# Estimates from a network trained on simulations for real and hypothetical materials

formula; space group; functional; remark; highest Γ-point phonon frequency [cm⁻¹]
Li3Ca7Hg14ClO22; R3; ML-r2SCAN+rVV10; without LO-TO splitting; 681
La5Y3B6P2O26; P-1; ML-DFT-r2SCAN; without LO-TO splitting; 1330